Surrogate-model predictions

crystal; functional; remark; work of separation [J/m²]
TiRe(100) (Pm-3m) on top of CuInSe2(110) (I-42d); ML-r2SCAN+rVV10; this method failed a lab check: work of separation; 2.55
interface between Co(0001) and Co2Si-structured Ni2Si(210); ML-r2SCAN+rVV10; this method has passed no lab check, and failed one on pairs that react; 4.42
Pm-3m MgAu(110) on Pnma LaScO3(100); ML-r2SCAN+rVV10; this method failed a lab check: work of separation; 1.28
P4/mbm Nb3Si2(100) on I41/a BaMoO4(101); ML-r2SCAN+rVV10; this method failed a lab check: work of separation; 1.59
Pm-3n Cr3Si(111) on P4/nmm BaHBr(001); ML-r2SCAN+rVV10; this method failed a lab check: work of separation; 0.71
Ag2O3(010) (Fdd2) on top of MgTiO3(01-12) (R-3); ML-r2SCAN+rVV10; -; 1.9
ZrRh3(110) (Pm-3m) on top of IrO2(100) (P42/mnm); ML-r2SCAN+rVV10; -; 3.79
W(100) (Im-3m) on top of BaAu2O4(101) (I41/a); ML-r2SCAN+rVV10; this method failed a lab check: work of separation; 2.99